Estimates, from a fitted model

Columns: ML-estimated static relative permittivity; ML-estimated band gap [eV]; ML-estimated linear thermal expansion coefficient [10⁻⁶/K]
CrFeF5: 6.8 3.8 11
RbLiWO4: 5.7 5.3 26
orthorhombic Ge2As2O (Cmc2_1, orthorhombic): 13.0 1.5 10
Ba6O5S11Ta4: 28.0 2.1 14
CsAlFeP2HO9: 7.5 2.9 9
TlAs6H2N3O7: 10.3 3.2 21
Bi(BS2)3: 12.5 2.2 23
Cd4NdGd3O10: 19.1 3.5 10
Na3Nd3Pd2O10: 13.7 1.8 15
monoclinic AgFe(SeO4)2 (C2/m, monoclinic): 9.7 2.0 11
PbGeWO6: 34.5 3.6 9
Bi2MnCoO6: 28.8 1.3 11
Y2AgHO3: 14.9 3.1 11
H2CO3: 3.70 7.7 39
LuPO3: 8.5 5.8 9